Estimates for ideal, clean interfaces

surrogate r2SCAN+rVV10 gives a film of Ca(111) (Fm-3m) on SrMg(111) (Pm-3m) a work of separation of 1.04 J/m². surrogate r2SCAN+rVV10 gives Fm-3m CoSi2(110) on Pm-3m YMg(100) a work of separation of 3.3 J/m². surrogate r2SCAN+rVV10 predicts that a film of Ni3N(10-11) (P6322) on La2O3(01-11) (P-3m1) (remark: this method failed a lab check: work of separation) has a work of separation of 1.55 J/m². surrogate r2SCAN+rVV10 predicts that a film of ScRh3(100) (Pm-3m) on Ag(100) (Fm-3m) has a work of separation of 3.03 J/m². surrogate r2SCAN+rVV10 predicts that a film of Nb6C5(11-1) (C2/m) on FePt(001) (P4/mmm) has a work of separation of 3.76 J/m². surrogate r2SCAN+rVV10 predicts that R-3m NaYS2(10-11) on P-3m1 TiS2(0001) has a work of separation of 0.28 J/m². surrogate r2SCAN+rVV10 predicts that a film of Si(100) (Fd-3m) on CuScO2(11-20) (P63/mmc) has a work of separation of 1.52 J/m². surrogate r2SCAN+rVV10 gives a film of Ta3Al2C(110) (P4132) on P2O5(100) (Pnma) (remark: this method failed a lab check: work of separation) a work of separation of 0.89 J/m². surrogate r2SCAN+rVV10 gives Pm-3m VTc(110) on R3c BiAlO3(11-20) (remark: this method failed a lab check: work of separation) a work of separation of 3.42 J/m². surrogate r2SCAN+rVV10 predicts that a film of Bi(0001) (R-3m) on ScSe(100) (Fm-3m) has a work of separation of 0.6 J/m². surrogate r2SCAN+rVV10 predicts that a film of Ag2SO4(001) (Fddd) on BaCu2O2(100) (I41/amd) has a work of separation of 1.03 J/m². surrogate r2SCAN+rVV10 predicts that R-3m RbLaO2(10-14) on Cmce P(010) has a work of separation of 0.47 J/m². surrogate r2SCAN+rVV10 predicts that a film of LaS(100) (Fm-3m) on HgIn(10-14) (R-3m) has a work of separation of 1.33 J/m². surrogate r2SCAN+rVV10 gives a film of Mg(0001) (P63/mmc) on TaC(100) (Fm-3m) a work of separation of 1.42 J/m². surrogate r2SCAN+rVV10 predicts that a film of NbB2(10-11) (P6/mmm) on GaP(110) (F-43m) (remark: this method failed a lab check: work of separation) has a work of separation of 1.45 J/m². surrogate r2SCAN+rVV10 predicts that Rh(001) deposited on B-ended rhombohedral MoB2-type MoB2(0001) (remark: this method has passed no lab check, and failed one on pairs that react) has a work of separation of 5.15 J/m². surrogate r2SCAN+rVV10 predicts that Pm-3m YB6(110) on P42/mnm SnO2(100) (remark: this method failed a lab check: work of separation) has a work of separation of 2.3 J/m². surrogate r2SCAN+rVV10 predicts that a film of Ni3Si(110) (Pm-3m) on CaHCl(001) (P4/nmm) (remark: this method failed a lab check: work of separation) has a work of separation of 0.73 J/m². surrogate r2SCAN+rVV10 gives R32 Ni3S2(10-11) on Fdd2 Y3Ge5(001) a work of separation of 1.78 J/m². surrogate r2SCAN+rVV10 predicts that a film of MoSi2(110) (I4/mmm) on CoPt(101) (P4/mmm) has a work of separation of 4.2 J/m². surrogate r2SCAN+rVV10 predicts that a film of Bi2In4S9(001) (P21/m) on La2Hf2O7(110) (Fd-3m) has a work of separation of 0.89 J/m². surrogate r2SCAN+rVV10 predicts that Sr(001) deposited on MnP-type PtSi(111) (remark: this method has passed no lab check, and failed one on pairs that react) has a work of separation of 2.19 J/m². surrogate r2SCAN+rVV10 predicts that a film of Nb5Se4(110) (I4/m) on CsCl(110) (Pm-3m) (remark: this method failed a lab check: work of separation) has a work of separation of 0.44 J/m². surrogate r2SCAN+rVV10 predicts that a film of Ba2MgWO6(100) (Fm-3m) on Ba2CaWO6(001) (I4/m) has a work of separation of 2.92 J/m².